| formula | symmetry | case | functional | remark | result |
|---|---|---|---|---|---|
| interface of LaScxY1−xO3 (x = 0.5) with La0.5Y0.5Sc0.5Lu0.5O3 on SrTiO3(001) | - | - | an ML model of a dielectric-dependent hybrid + SOC | this method failed a lab check | hole barrier from the first layer into the second -0.24 eV |
| Zr2AuZn2 | No. 127 | (221) face | ML-DFT (r2SCAN) | - | surface energy 1.79 J/m2 |
| PdZn6Cd2 | No. 71 | - | ML-DFT (r2SCAN) | - | plasma frequency 6.46 eV |
| Rh3InZnO2 | No. 166 | - | ML-hybrid DFT (HSE06) | - | estimated band gap 0.00 eV |
| YMg(110) (Pm-3m)/Cu2ZnGeSe4(101) (I-42m) junction | - | - | ML-r2SCAN+rVV10 | this method failed a lab check | work of separation 2.46 J/m² |
| amorphous Si13Se45Te42 | - | - | ML-r2SCAN+rVV10 | a learned potential made the glass | formation energy -0.07 eV/atom |
| amorphous In8Te76S10Se6 | - | - | ML-r2SCAN+rVV10 | a learned potential made the glass | density 5.50 g/cm³ |
| BiOCl monolayer contacted by Sn(100) | - | - | ML-r2SCAN+rVV10 with HSE06 band edges | this method failed a lab check | electron barrier -0.23 eV |
| Mn3Zn7 | C2/m | (131) surface | ML-DFT (r2SCAN) | - | work function 4.44 eV |
| BaAu3Ge | No. 129 | Au_i migration, path: the easiest | ML-r2SCAN on a learned potential's paths | - | migration barrier 0.12 eV |
| F impurity in Ag at T = 600 K | - | - | ML-DFT (r2SCAN) | - | free energy of segregation to grain boundaries -0.61 eV |
| YZrGaB | No. 58 | - | ML-DFT (r2SCAN) | - | formation energy -0.59 eV/atom |